Machine-learning estimates, not calculations

Pm3̄m ErMg (111)/R3̄m CaCN₂ (011̄2) junction | ML-predicted r2SCAN+rVV10 (remark: this method failed a lab check: work of separation) | interfacial work of separation 1 J/m²
Pnma ThS₂ (001)/Fm3̄m PbS (100) junction | ML-predicted r2SCAN+rVV10 | interfacial work of separation 0.7 J/m²
C2/m TaAs₂ (101̄)/F4̄3m CdSe (100) junction | ML-predicted r2SCAN+rVV10 (remark: this method failed a lab check: work of separation) | interfacial work of separation 0.9 J/m²
I4/mmm Sr₂TiO₄ (110)/P6̄2m SrAs (101̄0) junction | ML-predicted r2SCAN+rVV10 | interfacial work of separation 1.2 J/m²
I4̄2d SiO₂ (110)/Pnma Sr₃GeO (010) junction | ML-predicted r2SCAN+rVV10 | interfacial work of separation 2.8 J/m²
P4/mbm Mo₃B₂ (201)/Pnnm FeSe₂ (101) junction | ML-predicted r2SCAN+rVV10 (remark: this method failed a lab check: work of separation) | interfacial work of separation 2.1 J/m²
Pnma CoB (001)/Fm3̄m HfB₁₂ (111) junction | ML-predicted r2SCAN+rVV10 | interfacial work of separation 5.4 J/m²
P4/mmm Ba2Nb5O9(001) on P63/mmc Cd(0001) | ML-predicted r2SCAN+rVV10 | interfacial work of separation 0.9 J/m²
F4̄3m BN (110)/Fm3̄m NaI (100) junction | ML-predicted r2SCAN+rVV10 | interfacial work of separation 0.3 J/m²
P6/mmm YB2(11-20) on F-43m InSb(110) | ML-predicted r2SCAN+rVV10 (remark: this method failed a lab check: work of separation) | interfacial work of separation 1.5 J/m²
I4₁/amd WB (001)/R3̄m RbTbSe₂ (101̄4) junction | ML-predicted r2SCAN+rVV10 (remark: this method failed a lab check: work of separation) | interfacial work of separation 0.9 J/m²
Pnma Pd₃B (001)/I4₁/amd YSi₂ (001) junction | ML-predicted r2SCAN+rVV10 | interfacial work of separation 3.2 J/m²
R3̄m KSmS₂ (101̄1)/P3̄m1 PtS₂ (0001) junction | ML-predicted r2SCAN+rVV10 | interfacial work of separation 0.3 J/m²
Fm3̄m Au (110)/I4/mmm Ba₂ZrS₄ (001) junction | ML-predicted r2SCAN+rVV10 (remark: this method failed a lab check: work of separation) | interfacial work of separation 1.1 J/m²
Cmc21 Bi2GeO5(110) on Pm-3m TlBr(100) | ML-predicted r2SCAN+rVV10 | interfacial work of separation 0.4 J/m²
P6₃/mmc La (0001)/C2/c Cu₆Sn₅ (100) junction | ML-predicted r2SCAN+rVV10 | interfacial work of separation 2.3 J/m²
Pnnm CuSe2(010) on Fm-3m LiF(100) | ML-predicted r2SCAN+rVV10 (remark: this method failed a lab check: work of separation) | interfacial work of separation 0.2 J/m²
Fm3̄m Co₂MnSi (111)/P6₃/mcm Zr₅Si₃ (0001) junction | ML-predicted r2SCAN+rVV10 | interfacial work of separation 4.1 J/m²
Pnma SrNbO₃ (010)/P4/mmm BaNb₄O₆ (100) junction | ML-predicted r2SCAN+rVV10 | interfacial work of separation 4 J/m²
P6₃/mcm Sc₅Si₃ (0001)/P6₃/mmc Pt₂B (0001) junction | ML-predicted r2SCAN+rVV10 | interfacial work of separation 3.7 J/m²
Pnma SrCaGe (001)/I4̄2d AgGaS₂ (110) junction | ML-predicted r2SCAN+rVV10 | interfacial work of separation 1.2 J/m²
P6̄m2 MoC (101̄1)/Pnma MgB₄ (100) junction | ML-predicted r2SCAN+rVV10 (remark: this method failed a lab check: work of separation) | interfacial work of separation 3.1 J/m²
Pm3̄m VRh₃ (110)/Pna2₁ MgSiN₂ (010) junction | ML-predicted r2SCAN+rVV10 (remark: this method failed a lab check: work of separation) | interfacial work of separation 2.5 J/m²
Pnma Sr3SiO(010) on I-42d SiO2(110) | ML-predicted r2SCAN+rVV10 | interfacial work of separation 2.8 J/m²